1. C11H11N9O3 (P-1): ML-r²SCAN shifted to the HSE06 gap refractive index at 589 nm 1.88
2. RuPSe (P2_13, #198): ML-r²SCAN shifted to the HSE06 gap refractive index at 589 nm 4.92
3. CaSe2Br (P21/c): ML-r²SCAN+rVV10 shifted to the HSE06 gap refractive index at 589 nm 2.94
4. NaTl2InBr4 (P2/m, #10): ML-r²SCAN+rVV10 shifted to the HSE06 gap refractive index at 589 nm 2.39
5. NaNb(PO4)2 (C2/c, #15): ML-r²SCAN shifted to the HSE06 gap refractive index at 589 nm 1.80
6. RaBOF3 (P2_1/c, #14): ML-r²SCAN shifted to the HSE06 gap refractive index at 589 nm 1.55
7. Cd2VO2F5 (P-1, #2): ML-r²SCAN shifted to the HSE06 gap refractive index at 589 nm 1.80
8. CuAs6O10 (R-3m, #166): ML-r²SCAN shifted to the HSE06 gap + spin-orbit coupling refractive index at 589 nm 1.94